Crystal, Space group, System, Theory, Remark, Transition level above valence band (+1/0) [eV]
Mg3TeSe2, Cc, Sm on Mg's site, ML-r2SCAN+rVV10 with HSE06 band edges, further charges may be stable; 4f levels left out, 2.72